Estimated by a model fitted to DFT

Task: estimate the ML-estimated r2SCAN+rVV10 result for a MnPt(001) [P4/mmm]/MgS(100) [Fm-3m] junction (remark: this method failed a lab check: work of separation).
Answer: work of separation 1.1 J/m²

Task: estimate the ML-estimated r2SCAN+rVV10 result for C2/m Pt3Si(10-1) on P6/mmm BaAg5(11-21).
Answer: work of separation 2.33 J/m²

Q: What does ML-estimated r2SCAN+rVV10 give for a HfN(100) [Fm-3m]/Ba2Nb5O9(001) [P4/mmm] junction?
A: The work of separation is 1.71 J/m².

Task: estimate the ML-estimated r2SCAN+rVV10 result for a Ge(100) [Fd-3m]/Sb2Se3(101) [Pnma] junction.
Answer: work of separation 1.03 J/m²